ML-r²SCAN gives a (112)-oriented Er9Mg12Sn2B10Rh surface (I-4, No. 82) a surface formation energy of 1.12 J m-2.